## ScZn/Ge(111) stack
ML-r2SCAN with HSE06 band edges results
remark: this method failed a lab check
barrier height Φ_Bn: 0.34 eV

## FeNi3/AlP(001) stack
ML-r2SCAN with HSE06 band edges results
remark: this method failed a lab check
barrier height Φ_Bn: 0.73 eV

## Rh2Sb/Ge(100) stack
ML-r2SCAN with HSE06 band edges results
remark: this method failed a lab check
barrier height Φ_Bn: 0.64 eV

## ZrCu5/4H-SiC(0001) stack
ML-r2SCAN with HSE06 band edges results
remark: this method failed a lab check
barrier height Φ_Bn: 1.42 eV

## V3Ge/AlN(0001) stack
ML-r2SCAN with HSE06 band edges results
remark: this method failed a lab check
barrier height Φ_Bn: 2.20 eV

## NiP/4H-SiC(0001) stack
ML-r2SCAN with HSE06 band edges results
remark: this method failed a lab check
barrier height Φ_Bn: 1.20 eV

## HfSi2/diamond(111) stack
ML-r2SCAN with HSE06 band edges results
remark: this method failed a lab check
barrier height Φ_Bn: 3.98 eV

## Nb5Si3 on 4H-SiC(0001)
ML-r2SCAN with HSE06 band edges results
remark: this method failed a lab check
barrier height Φ_Bn: 1.27 eV